ML estimates for possibly hypothetical materials (not simulated directly)

AgCaTe3Y in P2_1/m, #11 by ML-r²SCAN+rVV10 -> E_form -1.35 eV per atom
V in Im-3m, dilute Sn solute by ML-r²SCAN -> E_sol relative to the pure solute element -0.46 eV
amorphous Ge72Y28 oxynitride with 27% N by an ML model of a learned potential -> specific mass 4.38 g/cm³
In0.3125Al0.6875P/GaAs0.375P0.4375Sb0.1875 on GaAs(001) by ML-HSE06 with spin–orbit coupling (remark: this method failed a lab check) -> CBM of GaAs0.375P0.4375Sb0.1875 relative to In0.3125Al0.6875P 0.28 eV
ZnxCd1−xSe (x = 0.1875)–CdS1−xTex (x = 0.3125) heterointerface, strained to InP (001) by ML-HSE06 with spin–orbit coupling (remark: this method failed a lab check) -> CBM of CdS0.6875Te0.3125 relative to Zn0.1875Cd0.8125Se 0.06 eV
Ca2MnS3 in Pnma by ML-r²SCAN -> electron effective mass m* 0.81 m_e
Cd2SiTe3F2 in Cmc21 by ML-HSE -> predicted band-gap energy 1.90 eV
KNbO3–BaxPb1−xSnO3 (x = 0.5) heterointerface, strained to SrTiO3 (001) by an ML model of a dielectric-dependent hybrid with spin–orbit coupling (remark: this method failed a lab check) -> VBM of KNbO3 relative to Ba0.5Pb0.5SnO3 -0.28 eV